Estimates, from a fitted model

# ML-estimated static dielectric constant; ML-estimated bulk modulus K [GPa]
SmGaO3 [Pnma] | 19.6, 180
CuMgAs2O7 | 7.7, 71
Al3Ge2O14Sr3Ta | 12.1, 110
BiOCl0.1I0.9 | 39.0, 38
GaYBaO4 | 15.2, 110
PbZr0.85Ti0.15O3 | 108, 110
NaLaO2 | 19.3, 78
Sr1.91Ca0.09TiO4 | 46.6, 140